Machine-learning estimates for possibly hypothetical materials (not simulated directly):

With ML-r2SCAN with hybrid band edges, we obtain for 1L-WS2 with an a-Si0.9Ta0.1O1.25P0.53 overlayer (remark: a learned potential made the glass; this method failed a lab check) a conduction-band offset ΔE_c (Si0.9Ta0.1O1.25P0.53 minus WS2) of 1.92 eV.